Estimated by a model fitted to DFT

{"formula": "wurtzite BeO", "sg": "P63mc", "case": "P on O's site next to Sc on Be's site", "xc": "ML-HSE06 hybrid DFT", "association energy for P_O^{•••} + Sc_Be^{•} ⇌ (P_O–Sc_Be)^{••••} (positive if bound) [eV]": -0.28}
{"formula": "InP", "case": "vacancy-Mo pair (v_P–Mo_In)", "xc": "estimated HSE06 hybrid DFT", "association energy for neutral pair from neutral constituents (positive if bound) [eV]": 1.38}
{"formula": "molybdenite (MoS2)", "sg": "P6_3/mmc", "case": "Na-F pair (Na_Mo–F_S)", "xc": "ML-predicted HSE06 hybrid DFT", "association energy for EF at the VBM (positive if bound) [eV]": 2.15}
{"formula": "4H-SiC", "sg": "P63mc", "case": "Ga on C's site next to P on Si's site", "xc": "ML-predicted HSE06 hybrid DFT", "association energy for neutral pair from neutral constituents (positive if bound) [eV]": 3.25}